IrRu on amorphous Al2O3 with 2 O/nm² between them by ML-r²SCAN (remark: a learned potential made the glass) -> unrelaxed work of separation 1.6 J m⁻²